Machine-learning estimates, not calculations

crystal  symmetry  case  theory  result
ferroelectric orthorhombic HfO2  -  pair made of a Be interstitial and Na incorporated on the Hf sublattice  surrogate HSE06  binding energy (positive if they attract) (Na_Hf(-3) + Be_i(0) → Na_Hf–Be_i(-3)) 0.53 eV
Si-I  -  pair made of a Co interstitial and a S substitutional  ML-HSE06  binding energy (positive if they attract) (between neutral defects) 0.98 eV
4H-SiC  P63mc  Cl on C's site next to F on C's site  surrogate HSE06  binding energy (positive if they attract) (Cl_C(+2) + F_C(+1) → Cl_C–F_C(+3)) 0.51 eV
alpha-Al2O3  R-3c  Ca on Al's site next to Nb on Al's site  ML-estimated HSE06  binding energy (positive if they attract) (between neutral defects) 4.72 eV